A fitted model's guesses for known or invented materials.

| Compound | Space group | Theory | Linear absorption coefficient (direct transitions, 589 nm) [per μm] |
|---|---|---|---|
| ScGaCl6 | C2 | ML-r2SCAN+rVV10 shifted to the HSE06 gap | 0.0 |
| monoclinic C1 O4 Pd1 Rb1 | #4 | ML-r2SCAN shifted to the HSE06 gap | 4.4 |
| cubic double perovskite strontium magnesium tungstate | - | ML-r2SCAN shifted to the HSE06 gap | 0.0 |
| triclinic Ba4 Ca1 O12 Zn2 | #1 | ML-r2SCAN+U shifted to the HSE06 gap | 0.0 |
| orthorhombic Br20 Eu1 K8 Rb2 Sn4 | #42 | ML-r2SCAN+rVV10 shifted to the HSE06 gap | 0.7 |
| orthorhombic H1 La2 N3 Pb1 S1 | #61 | ML-r2SCAN shifted to the HSE06 gap + spin-orbit coupling | 2.0 |
| triclinic Mn1 S6 Se2 Tc2 | #2 | ML-r2SCAN+U+rVV10 shifted to the HSE06 gap | 22.2 |
| triclinic O5 P1 V1 Y1 | #2 | ML-r2SCAN+U shifted to the HSE06 gap | 0.0 |
| orthorhombic potassium tetrahydridozincate | #62 | ML-r2SCAN shifted to the HSE06 gap | 0.0 |
| monoclinic Na2 O11 Sb4 | #12 | ML-r2SCAN shifted to the HSE06 gap | 0.0 |
| triclinic C13H14FBrPd2 | #2 | ML-r2SCAN+rVV10 shifted to the HSE06 gap | 0.0 |
| monoclinic Ni1 O6 Rb2 Ti2 | #12 | ML-r2SCAN shifted to the HSE06 gap | 0.0 |
| tetragonal Mg1 Se2 Zn1 | #115 | ML-r2SCAN shifted to the HSE06 gap | 0.0 |
| orthorhombic Cs1 Ni1 Pa1 Se3 | #63 | ML-r2SCAN shifted to the HSE06 gap | 22.3 |
| monoclinic O4 W1 Zr1 | #14 | ML-r2SCAN shifted to the HSE06 gap | 9.6 |
| monoclinic Cl4 F2 Rb2 Ru1 | #12 | ML-r2SCAN+rVV10 shifted to the HSE06 gap | 0.0 |
| tetragonal Hf3 Ni4 Sb4 | #121 | ML-r2SCAN shifted to the HSE06 gap | 42.5 |
| Mg2InSbO6 | R3 | ML-r2SCAN+rVV10 shifted to the HSE06 gap | 0.0 |
| Ta4Co5As5 | I-4 | ML-r2SCAN shifted to the HSE06 gap | 1.4 |
| H27C28S3N7O6 | P-1 | ML-r2SCAN+rVV10 shifted to the HSE06 gap | 0.0 |
| C17H15PO | P-1 | ML-r2SCAN+rVV10 shifted to the HSE06 gap | 0.0 |
| SrMn2O4 | P21/m | ML-r2SCAN+U shifted to the HSE06 gap | 0.0 |
| Si6H34B20Ta2O2 | P-1 | ML-r2SCAN+rVV10 shifted to the HSE06 gap | 0.1 |
| trigonal Cd2 F9 K3 Mg1 | #164 | ML-r2SCAN shifted to the HSE06 gap | 0.0 |